{"formula": "CrNa₃O₄", "sg": "Fmm2, No. 42", "xc": "ML-r2SCAN+U and HSE06", "largest longitudinal g [mV m/N]": 127}